Estimated by a model fitted to DFT

Q: What does ML-predicted HSE06 give for substitutional C on the N site paired with Lu at a site normally held by Al at nearest-neighbour distance in wurtzite AlN (P63mc) (remark: shallow levels aren't counted)?
A: The thermodynamic charge transition level (+3/+1) from the valence band is 0.6 eV.

Q: What does ML-predicted HSE06 give for an In_Zr substitution next to interstitial K in monoclinic ZrO2 (P21/c) (remark: shallow levels aren't counted)?
A: The thermodynamic +1/0 level above the valence band is 0.4 eV.

Task: estimate the estimated HSE06 result for C on Si's site next to interstitial K in beta-Si3N4 (P63/m) (remark: shallow levels aren't counted).
Answer: energy of the 0/-1 transition above the valence band top 3.37 eV

Task: estimate the ML-predicted HSE06 result for the S-on-As substitution immediately neighbouring the C-on-B substitution in zinc-blende BAs (remark: shallow levels aren't counted).
Answer: E(+2/+1) − E_VBM 0.14 eV

Task: estimate the ML-estimated HSE06 result for the Na_Si substitutional defect immediately neighbouring a single Ga atom replacing Si in α-quartz SiO2 (remark: shallow levels aren't counted).
Answer: E(-1/-2) − E_VBM 3.01 eV

Q: What does ML-estimated HSE06 give for a nearest-neighbor pair of hafnium at a magnesium site and an aluminum atom occupying a magnesium site in B1 MgO (remark: shallow levels aren't counted)?
A: The ε(+2/+1) referenced to the valence band edge is 5.28 eV.

Q: What does estimated HSE06 give for a complex of Ga in place of one Mo atom and an extra, interstitial F atom in bulk 2H-MoS2 (remark: shallow levels aren't counted)?
A: The -2/-3 thermodynamic level (from VBM) is 1.03 eV.

Task: estimate the ML-HSE06 result for Cu on Sn's site next to S on O's site in rutile SnO2 (remark: shallow levels aren't counted).
Answer: transition level for +3/+2 relative to the VBM 1.4 eV

Q: What does estimated HSE06 give for a nearest-neighbor pair of interstitial Cu and an extra, interstitial C atom in diamond cubic Si (remark: shallow levels aren't counted)?
A: The thermodynamic 0/-1 level above the valence band is 0.8 eV.

Task: estimate the estimated HSE06 result for O occupying one C site and the Hf_Si substitutional defect side by side in 4H-SiC (remark: shallow levels aren't counted).
Answer: transition level above valence band (+2/+1) 1.88 eV

Q: What does surrogate HSE06 give for the Mg_C-Na_C complex in cubic diamond (C) (remark: shallow levels aren't counted)?
A: The transition level for +1/0 relative to the VBM is 1.29 eV.

Task: estimate the estimated HSE06 result for a complex of the F-on-O substitution and the Cu_i defect at nearest-neighbour separation in anatase TiO2 (remark: shallow levels aren't counted).
Answer: thermodynamic charge transition level (+3/+2) from the valence band 1.9 eV

Task: estimate the surrogate HSE06 result for the S_O-Se_O complex in bixbyite In2O3 (Ia-3) (remark: shallow levels aren't counted).
Answer: transition level above valence band (+6/+4) 0.48 eV

Task: estimate the ML-estimated HSE06 result for a Cr interstitial beside substitutional Li on the Hf sublattice in m-HfO2 (remark: shallow levels aren't counted).
Answer: transition level above valence band (+2/+1) 0.89 eV

Q: What does ML-estimated HSE06 give for a nearest-neighbor pair of interstitial K and a S atom occupying an O site in HfZrO4 (Pc) (an ordered alloy) (remark: shallow levels aren't counted)?
A: The (-1/-3) level measured from the valence band maximum is 5.56 eV.

Task: estimate the ML-estimated HSE06 result for a nearest-neighbor pair of a Cl_i interstitial and Ga at an Al site in θ-Al2O3 (remark: shallow levels aren't counted).
Answer: +1/0 level, VBM-referenced 2.35 eV